Learned estimates of DFT results for known or invented materials:

[ML-r2SCAN+rVV10] HgSr3Br8 in R-3m: CBM effective mass = 0.48 m₀
[ML-r2SCAN+rVV10 with HSE06 band edges] monolayer Bi2Se3 on Ti2CCl2 (remark: this method failed a lab check): Schottky barrier to the conduction band = -0.57 eV
[ML-r2SCAN] Li2Te3Ru3Pb3O20 in P1: ΔHf = -1.30 eV atom⁻¹
[ML-r2SCAN] amorphous Al55Si45 oxynitride with 17% N (remark: a learned potential made the glass): energy of formation per atom = -2.65 eV atom⁻¹
[ML-r2SCAN] nickel (Ni), dilute Ag solute: heat of solution ΔH_sol from the pure element = 1.27 eV
[ML-r2SCAN on a learned potential's paths] FeSc2 in I41/amd, vacancy-mediated Fe self-diffusion, path: the easiest: activation barrier for hopping = 1.12 eV
[ML-r2SCAN+U] SrNiSe2O8 in R-3: predicted E_gap = 3.89 eV
[ML-r2SCAN] MgSn(BO3)2 in R-3, (01-12) surface: E_vac − E_VBM = 8.09 eV
[ML-r2SCAN] chromium (Cr) in Im-3m, dilute Pd solute: heat of solution ΔH_sol from the pure element = 0.51 eV
[ML-HSE06+SOC] AlAs0.5625Sb0.4375–In0.5625Ga0.4375As0.25P0.75 heterointerface, strained to GaAs (001) (remark: this method failed a lab check): valence band offset of AlAs0.5625Sb0.4375 with respect to In0.5625Ga0.4375As0.25P0.75 = 0.43 eV
[ML-HSE06+SOC] In0.1875Al0.125Ga0.6875As–GaAs0.0625Sb0.9375 heterointerface, strained to In0.375Al0.625As (001) (remark: this method failed a lab check): valence band offset of In0.1875Al0.125Ga0.6875As with respect to GaAs0.0625Sb0.9375 = -0.88 eV
[ML-r2SCANh] pyrochlore neodymium stannate (remark: 4f levels left out): predicted E_gap = 4.46 eV
[an ML model of a dielectric-dependent hybrid+SOC] SrGeO3–Ba0.5Pb0.5Hf0.25Ti0.75O3 heterointerface, strained to NdScO3 (001) (remark: this method failed a lab check): conduction band offset of Ba0.5Pb0.5Hf0.25Ti0.75O3 with respect to SrGeO3 = 1.08 eV
[ML-r2SCAN] a-Co77La17Si6 (remark: a learned potential made the glass): ΔE_form = 0.00 eV atom⁻¹
[ML-r2SCAN+rVV10] Sr2CaP2 (10-10) surface in P-3m1: surface energy per unit area = 0.74 J/m^2
[ML-r2SCAN+rVV10] BiCdNa3 in P321: ΔHf = -0.31 eV atom⁻¹
[ML-r2SCAN+rVV10] non-crystalline La40Ge43Sb17 (remark: a learned potential made the glass): mass density = 6.25 g/cm3
[ML-r2SCAN] PbHF5 in P21/m, (010) surface: surface energy per unit area = 0.18 J/m^2
[ML-r2SCAN] Zr3Ni on top of a-HfO2 (remark: a learned potential made the glass): ideal work of separation with unrelaxed surfaces = 3.54 J/m^2
[ML-HSE06] MoBi3O6Cl3 in P21/m: predicted E_gap = 2.44 eV
[ML-r2SCAN+rVV10 with HSE06 band edges] ML Sb2Te3/WSi2(110) interface (remark: this method failed a lab check): Schottky barrier to the conduction band = -0.22 eV
[ML-r2SCAN] rubidium hexafluoroplatinate(IV) (Rb2PtF6) in P622 (remark: without LO-TO splitting): ω_max(Γ) = 600 cm^-1
[ML-r2SCAN, quasi-harmonic to first order] V5Cr2B6Ir3C3 in P-6m2: αV/3 at 300 K (r2SCAN) = 6.0 ppm/K
[ML-r2SCAN] Zr3Ra4O10 in I4/mmm: ΔHf = -3.43 eV atom⁻¹
[ML-r2SCAN+rVV10] K2Li2NpSe4 in C2/m: rigidity modulus = 18.7 GPa
[ML-r2SCAN] FeMn3 in Pmmn: Drude plasma energy ħΩ_p = 2.74 eV
[ML-r2SCAN] SnPuNa2S4 in C2/m: Drude plasma energy ħΩ_p = 1.11 eV
[ML-r2SCAN+rVV10] SnTl4S4 in P21/c: CBM effective mass = 0.63 m₀
[ML-r2SCAN with HSE06 band edges] GaInP2 in I-42d, point defect P_i (remark: further charges may be stable): transition level ε(0/1-) measured from the VBM = 1.29 eV
[ML-r2SCAN+rVV10 with HSE06 band edges] Cu(111) coating on Zr-terminated orthorhombic perovskite-structured CaZrO3(010): Schottky barrier to the conduction band = 2.31 eV
[ML-HSE06+SOC] Zn0.25Cd0.75Se–Hg0.625Cd0.1875Mg0.1875S0.875Se0.125 heterointerface, strained to InP (001) (remark: this method failed a lab check): conduction band offset of Hg0.625Cd0.1875Mg0.1875S0.875Se0.125 with respect to Zn0.25Cd0.75Se = -0.56 eV
[ML-r2SCAN] ZnSe(001) contacted by TaRu: interface energy E_int = 0.79 J/m^2